Estimates from a network trained on simulations for real and hypothetical materials (not calculations).

formula, space group, functional, heat of formation [eV per atom]
BaB2O4, I422, ML-r²SCAN, -2.85
Hg3SeS2, #5, ML-r2SCAN+rVV10, -0.24
Sr4LaAsSe4, C2/c, ML-r2SCAN+rVV10, -2.26
Hf2CI2, #164, ML-r²SCAN, -1.00
Nd3O2SeSCl, P4/nmm, ML-r2SCAN+rVV10, -3.13
Rb3Ac2Y7Mn6Te21, #111, ML-r2SCAN+rVV10, -1.34
Hf4AuAl3, #25, ML-r²SCAN, -0.46
Ta2B2As, #166, ML-r²SCAN, -0.57
RbCuMnF5, #15, ML-r2SCAN+U+rVV10, -2.57
Y2AsGe3, #69, ML-r2SCAN+rVV10, -0.72
Mg2MnRh3, #194, ML-r²SCAN, -0.40
LiRh2Zn3, #65, ML-r2SCAN+rVV10, -0.44
ZnZr3Sn2(PO4)6, #146, ML-r2SCAN+U, -2.72
Lu4PtBi2, I4/mcm, ML-r²SCAN, -0.96
LiTl2FeF5, #36, ML-r2SCAN+rVV10, -2.33
VWTe4, #31, ML-r2SCAN+rVV10, -0.25
Zr2ReN, #194, ML-r2SCAN+rVV10, -1.03
Ti2Rh5AgB2, P4/mbm, ML-r²SCAN, -0.63
Dy4MgHgS8, #55, ML-r2SCANh, -2.00
Y6ZnCu2Mo2Pt, R32, ML-r²SCAN, -0.27
C16H12BiF4BaNO2, P-1, ML-r2SCAN+rVV10, -0.54
SrSb3O6, #14, ML-r2SCAN+U, -1.82
Sr2Ag2Sn2Te3Se3, #85, ML-rev-vdW-DF2, -0.74
CsTa2Tl2Cr4S12, #123, ML-vdW-DF3-opt2, -0.80